Estimated by a model fitted to DFT

TaSb2(10-1) (C2/m)/NdZn(100) (Pm-3m) | ML-estimated r²SCAN+rVV10 | work of separation 2.3 J/m²
GeS(001) (Pnma)/HgCdTe2(100) (P-4m2) [zincblende (110)] | ML-estimated r²SCAN+rVV10 | work of separation 0.3 J/m²
PbCl2(001) (Pnma)/Mg2SiO4(100) (Pnma) | ML-estimated r²SCAN+rVV10 | work of separation 0.6 J/m²
BaTiO3(100) (Amm2)/Sb2Se3(100) (Pnma) | ML-estimated r²SCAN+rVV10 | work of separation 0.5 J/m²